Output of a DFT surrogate (not calculations):

ML-r2SCAN run on CaCu2Be2Si [Cmmm], (010) surface finished: E_surf = 1.29 J/m2
ML-r2SCAN run on triclinic SrMg8Hg3Se12(010) surface [P1, no. 1] finished: E_surf = 0.39 J/m2
ML-r2SCAN run on hexagonal NdSiZn4(20-21) surface [P-6m2, no. 187] finished: E_surf = 1.10 J/m2
ML-r2SCAN run on TlSc7Ga16N24 [Pm], (13-1) surface finished: E_surf = 1.60 J/m2
ML-r²SCAN+rVV10 run on monoclinic CrMo4O15(201) surface [Cm, no. 8] finished: E_surf = 0.35 J/m2
ML-r²SCAN+rVV10 run on tetragonal InTaSb(103) surface [I4/mmm, no. 139] finished: E_surf = 1.23 J/m2
ML-r2SCAN run on orthorhombic Ba2Y2CuPtO8(110) surface [Cmcm, no. 63] finished: E_surf = 1.14 J/m2
ML-r²SCAN+rVV10 run on monoclinic TmTaO4(21-2) surface [P2/c, no. 13] finished: E_surf = 1.33 J/m2